Read every value below as a machine-learned estimate of what the stated method would give, not as a calculation or measurement. Some random noise has been added.

The table lists the ML-estimated r2SCAN+rVV10 relaxed separation work for the Zn(0001)/C-ended WC(0001) (tungsten carbide structure) interface after the addition of 1.4e15 N atoms per square centimetre (remark: this method has passed no lab check, and failed one on pairs that react) as 1.94 J/m².
Question: For the Ag(001)/molybdenum disilicide-type MoSi2(001) stack with H impurities at 2.2e14 cm⁻² between the layers (remark: this method has passed no lab check, and failed one on pairs that react), what is the relaxed separation work (lower of the values for leaving the impurity on the film or on the substrate) in ML-estimated r2SCAN+rVV10? Answer: 2.2 J/m2.
The ML-estimated r2SCAN relaxed work of separation for Cd(0001) deposited over 13.0 Cl atoms per square nanometre on HfO2(110) (polar orthorhombic hafnia structure) (remark: not checked against measurements) is 0.5 J/m².
According to ML-estimated r2SCAN, the work of separation (relaxed, with the impurity staying on whichever surface gives the lower energy) for the RuAl(110)-on-IrO2(110) (rutile structure) interface carrying 1/3 ML of O (remark: not checked against measurements) equals 2.2 J/m².
Note that the ML-estimated r2SCAN+rVV10 work of separation after relaxation for molybdenum disilicide-type MoSi2(001) coated with Re(0001), with 3.5 B atoms per square nanometre at the boundary (remark: this method has passed no lab check, and failed one on pairs that react) is 4.6 J/m2.
At the ML-estimated r2SCAN+rVV10 level, the relaxed separation work for an interface holding a sheet density of 4.8e14 O atoms per cm² between Au(111) and Ni2Si(210) (Co2Si structure) (remark: this method has passed no lab check, and failed one on pairs that react) is 1.52 J/m2.
When an overlayer of Ir(111) on ZrO2(111) (baddeleyite structure) with an amount of N equivalent to 0.12 ML at the buried interface (remark: this method failed a lab check: a work of adhesion's change between two substrates) is treated with ML-estimated r2SCAN+rVV10, the impurity-modified work of separation is 1.3 J/m².
We report the ML-estimated r2SCAN relaxed work of separation (impurity left on the energetically preferred surface) for a film of Ba(110) on Co2Si-type Ni2Si(100) with Ti at 1.67 monolayer coverage at the interface (remark: not checked against measurements) as 1.3 J/m².
We consider a film of Pt(111) on La2O3(0001) (A-type sesquioxide structure) with H at 0.15 monolayer coverage at the interface (remark: not checked against measurements), for which the ML-estimated r2SCAN relaxed work of adhesion is 0.9 J/m².
